Calculated results with some random noise added

monoclinic HfO2, La_{Hf}–Ta_{Hf} complex by approximate HSE06 (remark: the host may rearrange around La_Hf–Ta_Hf(+2); the host may rearrange around La_Hf(+1)) -> Eb ((La_{Hf}-Ta_{Hf})^+2 formed from La_{Hf}^+1 + Ta_{Hf}^+1, energy cost of separating the pair) -0.16 eV